Estimates for ideal, clean interfaces

NbAu2(10-11) [P6/mmm]/AuZn(100) [Pm-3m] interface by surrogate r2SCAN+rVV10 → work of interfacial separation 2.72 J/m2
CoPt(001) [P4/mmm]/CrB4(101) [Pnnm] interface by surrogate r2SCAN+rVV10 → work of interfacial separation 4.41 J/m2
MoTe2(001) [P21/m]/TiO2(100) [P42/mnm] interface by surrogate r2SCAN+rVV10 (remark: this method failed a lab check: work of separation) → work of interfacial separation 0.25 J/m2
W2C(010) [Pbcn]/B6P(10-11) [R-3m] interface by surrogate r2SCAN+rVV10 (remark: this method failed a lab check: work of separation) → work of interfacial separation 4.51 J/m2
Ru(0001) [P63/mmc]/NiSi(001) [Pnma] interface by surrogate r2SCAN+rVV10 → work of interfacial separation 4.2 J/m2
Pd2Ge(10-10) [P-62m]/Mo(110) [Im-3m] interface by surrogate r2SCAN+rVV10 → work of interfacial separation 4.11 J/m2
TaN(100) [Fm-3m]/Ba3V2O8(01-12) [R-3m] interface by surrogate r2SCAN+rVV10 (remark: this method failed a lab check: work of separation) → work of interfacial separation 1.16 J/m2
Sm(0001) [P63/mmc]/ZnSe(110) [F-43m] interface by surrogate r2SCAN+rVV10 (remark: this method failed a lab check: work of separation) → work of interfacial separation 1.77 J/m2
YCu5(0001) [P6/mmm]/MgBe2N2(0001) [P-3m1] interface by surrogate r2SCAN+rVV10 (remark: this method failed a lab check: work of separation) → work of interfacial separation 1.69 J/m2
Fm-3m NbN(100) on I4/mmm Dy2O2Te(103) by surrogate r2SCAN+rVV10 (remark: this method failed a lab check: work of separation) → work of interfacial separation 1.37 J/m2
YPt3(110) [Pm-3m]/Au(100) [Fm-3m] interface by surrogate r2SCAN+rVV10 → work of interfacial separation 3.32 J/m2
P4/nmm ThOSe(001) on I-4 ZnAl2Se4(001) by surrogate r2SCAN+rVV10 → work of interfacial separation 0.67 J/m2